amorphous Ta0.88As0.12 alloy
functional: ML-r2SCAN+rVV10
remark: a learned potential made the glass
formation energy per atom: 0.00 eV per atom